Values estimated by a neural network (not simulated directly).

AuGa2 on AlAs(110)
functional: ML-r2SCAN
specific interfacial energy: 0.80 J/m^2

YCu$_5$ contact to BP(110)
functional: ML-r2SCAN
specific interfacial energy: 1.06 J/m^2

WC contact to CdSe(0001)
functional: ML-r2SCAN
specific interfacial energy: 1.96 J/m^2

Ru2Si on β-Ga2O3(001)
functional: ML-r2SCAN
specific interfacial energy: 1.71 J/m^2

LaCu$_2$ contact to In$_2$AsP(001)
functional: ML-r2SCAN
specific interfacial energy: -1.48 J/m^2

Hf$_3$Si$_2$ contact to Ge(001)
functional: ML-r2SCAN
specific interfacial energy: 0.77 J/m^2

La$_4$Rh$_3$ contact to Si(111), with interfacial P
functional: ML-r2SCAN
specific interfacial energy: -0.80 J/m^2

Hf$_5$Si$_3$ contact to Si(001), with interfacial Sc
functional: ML-r2SCAN
specific interfacial energy: 0.64 J/m^2

Au2Ga on InAlAs2(001)
functional: ML-r2SCAN
specific interfacial energy: 0.39 J/m^2

ZrGe$_2$ contact to ZnSe(110)
functional: ML-r2SCAN
specific interfacial energy: 0.17 J/m^2

CoSi contact to AlGaAs$_2$(001)
functional: ML-r2SCAN
specific interfacial energy: 1.90 J/m^2

YGa contact to ZnO(0001)
functional: ML-r2SCAN
specific interfacial energy: -4.80 J/m^2